- Pd2Rh2Ni (P-3m1): ML-r²SCAN shear modulus 87 GPa